Estimated by a model fitted to DFT

We ran estimated r²SCAN+rVV10 on the interface between cadmium(0001) and β-NaFeO2-structured lithium gallate (010) (remark: this method failed a lab check: a work of adhesion's change between two substrates) and found that its ideal work of separation (W<sub>sep</sub>) is 0.66 J/m^2. We ran estimated r²SCAN+rVV10 on the face-centered cubic palladium(100)/trigonal SrZn<sub>2</sub>P<sub>2</sub>(0001) interface (remark: this method failed a lab check: work of separation) and found that its separation work is 2.41 J/m^2. We ran estimated r²SCAN+rVV10 on Fd-3m ZrW2(111) on P4/mmm CoPt(101) and found that its separation work is 5.28 J/m^2. We ran estimated r²SCAN+rVV10 on the NaCl-type thorium monophosphide (100)/monoclinic Sb<sub>2</sub>AsS<sub>2</sub>(20-1) interface (remark: this method failed a lab check: work of separation) and found that its separation work is 0.79 J/m^2. We ran estimated r²SCAN+rVV10 on the hexagonal yttrium diboride (11-20)/cubic perovskite potassium magnesium hydride (100) interface (remark: this method failed a lab check: work of separation) and found that its separation work is 0.95 J/m^2. When the cubic ytterbium(111)/β-BaO<sub>2</sub>H<sub>2</sub>(001) interface is calculated with estimated r²SCAN+rVV10 (remark: this method failed a lab check: work of separation), the separation work is 0.94 J/m^2. We ran estimated r²SCAN+rVV10 on the CuAu-type NbIr(101)/monoclinic Cu<sub>6</sub>Sn<sub>5</sub>(001) interface and found that its separation work is 2.87 J/m^2. We ran estimated r²SCAN+rVV10 on the orthorhombic magnesium silicon nitride (010)/trigonal aluminum phosphate (10-10) interface and found that its separation work is 1.37 J/m^2. When the tetragonal pentamolybdenum trisilicide (100)/cubic Ta<sub>3</sub>Al<sub>2</sub>C(100) interface is calculated with estimated r²SCAN+rVV10, the separation work is 4.44 J/m^2. When the hexagonal tungsten carbide (11-20)/hexagonal tungsten diselenide (0001) interface is calculated with estimated r²SCAN+rVV10 (remark: this method failed a lab check: work of separation), the separation work is 1.04 J/m^2. We ran estimated r²SCAN+rVV10 on the tetragonal titanium aluminide (001)/delafossite PtCoO<sub>2</sub>(11-20) interface and found that its separation work is 4.94 J/m^2. When I4/mmm Bi2O2Se(101) on P21/m PbTi3O7(100) is calculated with estimated r²SCAN+rVV10, the separation work is 0.54 J/m^2.